Neural-network predictions for real and hypothetical materials (not calculations)

We ran ML-HSE06 hybrid DFT on a (01-12)-oriented BaCaF4 surface [R-3m] (from the bulk band edges) and found that its ionisation energy is 8.79 eV.

We ran ML-r2SCAN meta-GGA on Ni2Ge [Pnma] and found that its electrical resistivity at 300 K is 21.1 μΩ-cm.

We ran ML-r2SCAN meta-GGA on Sc4GeAs3 [Cmmm] and found that its plasma frequency is 3.34 eV.

When a substitutional indium impurity at the tin site (In(Sn)) in SnSe2 [P-3m1] is calculated with ML-r2SCAN+rVV10 with HSE06 band edges (remark: further charges may be stable), the (0/1-) acceptor level above the valence band is 0.42 eV.

We ran ML-r2SCAN meta-GGA on a neutral oxygen vacancy defect (Vac(O)) in TaO(SbO4) [Pca2_1] (O-rich) and found that its E_f is 2.52 eV.

We ran ML-r2SCAN meta-GGA on Rb2CrH5 [R3] and found that its r2SCAN electronic dielectric constant is 2.94.

We ran ML-r2SCAN meta-GGA on a neutral Ru vacancy in RuNi3 [P63/mmc] (Ru-rich) and found that its E_f is 1.19 eV.

When Li3YSeS2 [Pnn2] is calculated with ML-r2SCAN meta-GGA, the low-frequency dielectric constant is 11.4.

When LaAuF6 [R-3] is calculated with ML-r2SCAN and HSE06, the optical dielectric constant is 2.44.

We ran ML-r2SCAN+rVV10 on glassy In9Si29Te62 (remark: a learned potential made the glass) and found that its ΔE_f is -0.04 eV/atom.

When Nd2CuAu3 [P4mm] is calculated with ML-r2SCAN meta-GGA (remark: 4f levels left out), the predicted E_g is 0.00 eV.

When Ce5Hf3Ta2N10 [C2/m] is calculated with ML-r2SCAN meta-GGA, the electrical resistivity at 300 K is 52 μΩ-cm.

When Fe10As6P4Cl10O35 [C2] is calculated with ML-HSE06 hybrid DFT, the predicted E_g is 3.52 eV.

When a (20-21)-oriented SrCaGa10 surface [P6/mmm] is calculated with ML-r2SCAN+rVV10, the E_vac − E_F is 3.86 eV.

When La3Bi5Tc8O40 [P1] is calculated with ML-r2SCAN meta-GGA, the low-frequency dielectric constant is 12.7.

We ran ML-HSE06 hybrid DFT on a (01-1)-oriented CaPdF6 surface [R-3] (from the bulk band edges) and found that its ionisation energy is 10.69 eV.

We ran ML-r2SCAN+U on Sc16CdNi7Ir8O48 [P-1] and found that its bulk elastic modulus is 191 GPa.

When AlB5C [Pc] is calculated with ML-r2SCAN meta-GGA, the predicted E_g is 0.62 eV.

When a (103)-oriented MgIn3Ga surface [P-1] is calculated with an ML model of the study of adsorption in HSE06+D4 (starting from r2SCAN's structures), the ΔE_ads of S (HSE06-D4) is -1.24 eV.

We ran ML-r2SCAN meta-GGA on SnSb2O3(TeO3) [C2/m] and found that its hole mass is 2.03 m0.

We ran ML-r2SCAN+rVV10 on amorphous Sb9Si12Te79 (remark: a learned potential made the glass) and found that its elastic modulus is 18.3 GPa.

When a dilute Ba solute in Ta [Im-3m] is calculated with ML-r2SCAN meta-GGA, the heat of solution ΔH_sol from the pure element is 5.01 eV.

When amorphous Al68As32 oxide is calculated with an ML model of a learned potential, the density is 3.29 g/cc.

When Mn4P3 [C2/m] is calculated with ML-r2SCAN meta-GGA, the plasma frequency is 2.04 eV.

When a (10-13)-oriented LaIrGe surface [P6_3/mmc] is calculated with ML-r2SCAN meta-GGA, the surface energy is 1.11 J m⁻².

We ran ML-r2SCAN meta-GGA on melt-quenched amorphous Si17Ta9Ti39Zr35 (remark: a learned potential made the glass; the modulus is about 15% above a fully relaxed glass's) and found that its elastic modulus is 107 GPa.

When Y2NiPtC [P4/mmm] is calculated with ML-r2SCAN meta-GGA, the plasma frequency is 4.18 eV.

When a (0001)-oriented Ba2Be2TiO6 surface [R-3m] is calculated with ML-RPBE, the OH adsorption energy (RPBE) is 1.54 eV.

When Ca2MnWO6 [P-1] is calculated with ML-r2SCAN+U, the bulk elastic modulus is 145 GPa.

When a LaAl0.5Sc0.5O3/Ba0.5Pb0.5HfO3 heterostructure (substrate: Ba0.5Pb0.5Zr0.5Ge0.5O3(001)) is calculated with an ML model of a dielectric-dependent hybrid + SOC (remark: this method failed a lab check), the band offset CBM(Ba0.5Pb0.5HfO3) − CBM(LaAl0.5Sc0.5O3) is -1.63 eV.

When BaSn6Ge3S8 [F-43m] is calculated with ML-r2SCAN meta-GGA, the formation energy per atom is -0.55 eV/atom.

We ran ML-r2SCAN with HSE06 band edges on InGaAs2(001) covered by CuSe2 (remark: this method failed a lab check) and found that its Φ_Bn is 0.02 eV.